Calculated results with some random noise added

We ran approximate HSE06 hybrid DFT on C_Al–La_Al in α-alumina (#167) and found that its (−/2−) level relative to the valence band maximum is 5.38 eV.
When La_Hf in orthorhombic HfO2 (hafnium oxide) (#29) is calculated with approximate HSE06 hybrid DFT (remark: the host may rearrange around La_Hf(+1); the host may rearrange around La_Hf(+2)), the (2+/+) level relative to the valence band maximum is -0.01 eV.
When F on C's site next to P on Si's site in 4H-SiC (P63mc) is calculated with approximate HSE06 hybrid DFT, the pairing energy (Fermi energy at mid-gap, positive = bound) is -0.01 eV.
We ran approximate HSE06 hybrid DFT on Hf_Zr–Ti_Zr in monoclinic zirconia and found that its pairing energy (Hf_Zr× + Ti_Zr′ ⇌ (Hf_Zr–Ti_Zr)′, positive = bound) is -0.13 eV.